A fitted model's guesses (not calculations)

Q: What does ML-r2SCAN meta-GGA give for ZrAl3Ge3 (R-3, #148)?
A: The A^U is 0.66.

Q: What does ML-r2SCAN meta-GGA give for Zr2In3Al2 (Cmmm, #65)?
A: The A^U is 0.222.

Q: What does ML-r2SCAN meta-GGA give for Ca2Pt2Mg3Ge (Cm)?
A: The A^U is 0.91.

Q: What does ML-r2SCAN meta-GGA give for Th3Ni6O2 (Im-3m, #229)?
A: The A^U is 0.087.